Surrogate-model predictions for possibly hypothetical materials (not calculations)

Calculations on amorphous Zn43In25Hf24Sn8 oxide with ML-r2SCAN+rVV10 (remark: a learned potential made the glass) yield a ρ of 7.1 g/cm³.
Calculations on amorphous Mg42Ga29Zn17Sn12 oxide with ML-r2SCAN+rVV10 (remark: a learned potential made the glass) yield a ρ of 4.7 g/cm³.
Calculations on amorphous B68Mg32 oxide with ML-r2SCAN+rVV10 (remark: a learned potential made the glass) yield a ρ of 2.3 g/cm³.
With ML-r2SCAN, we obtain for Fe-B-Nb metallic glass (15 at.% B and 9 at.% Nb, balance Fe) (remark: a learned potential made the glass) a ρ of 7.6 g/cm³.
Calculations on Co-Hf-Si-B metallic glass (19 at.% Hf, 12 at.% Si and 10 at.% B, balance Co) with ML-r2SCAN (remark: a learned potential made the glass) yield a ρ of 10.0 g/cm³.
With ML-r2SCAN+rVV10, we obtain for a-La₂₅.₆Si₁₃.₂O₅₃.₈N₇.₃ (remark: a learned potential made the glass) a ρ of 5.4 g/cm³.
Calculations on a-Zr₂₂.₂Si₁₁.₉B₄.₂O₃₆.₄N₂₅.₃ with ML-r2SCAN+rVV10 (remark: a learned potential made the glass) yield a ρ of 4.5 g/cm³.
Calculations on a-Zr₃₄.₇Ca₅.₇O₂₈.₆N₃₁ with ML-r2SCAN+rVV10 (remark: a learned potential made the glass) yield a ρ of 5.2 g/cm³.
With ML-r2SCAN+rVV10, we obtain for a-(Si₀.₇₅Zr₀.₂₅)O₂ (remark: a learned potential made the glass) a ρ of 2.9 g/cm³.
With ML-r2SCAN+rVV10, we obtain for amorphous Fe51Bi29Zr20 oxide (remark: a learned potential made the glass) a ρ of 6.6 g/cm³.
With ML-r2SCAN+rVV10, we obtain for a-(La₀.₅₃B₀.₄₇)₂O₃ (remark: a learned potential made the glass) a ρ of 5.0 g/cm³.
Calculations on a-S-Ge-Ga (37 at.% Ge and 14 at.% Ga, balance S) with ML-r2SCAN+rVV10 (remark: a learned potential made the glass) yield a ρ of 3.8 g/cm³.